Task: estimate the ML-r²SCAN result for Ba3Sr3Sc2Ge2O4 [C2/m].
Answer: Drude plasma frequency 1.29 eV

Q: What does ML-r²SCAN give for a (001)-oriented surface of copper selenide Cu5Se8 [C2/m, #12]?
A: The work function is 5.22 eV.